These calculated values have been blurred a little, so none is exact

- beta-Ga2O3 [C2/m], Ge on Ga's site next to a vacancy of Ga: approximate HSE06 (remark: v_Ga can rearrange into a lower defect) E_bind (energy released on pairing) for (Ge_Ga–V_Ga)^{2-} formed from Ge_Ga^{1+} + V_Ga^{3-} 1.81 eV
- theta-aluminum(III) oxide, Si–Ga complex (Si_Al–Ga_Al): approximate HSE06 E_bind (energy released on pairing) for (Ga_Al–Si_Al)^{1-} formed from Ga_Al^{0} + Si_Al^{1-} 0.99 eV
- monoclinic hafnium(IV) oxide [P21/c], F–Ba complex (F_O–Ba_Hf): approximate HSE06 E_bind (energy released on pairing) for (Ba_Hf–F_O)^{1-} formed from Ba_Hf^{2-} + F_O^{1+} 0.82 eV
- 2H-WS2 [P63/mmc], C on S's site next to Re on W's site: approximate HSE06 (remark: the donor level of Re_W is probably too deep) E_bind (energy released on pairing) for (C_S–Re_W)^{1-} formed from C_S^{1-} + Re_W^{0} 1.2 eV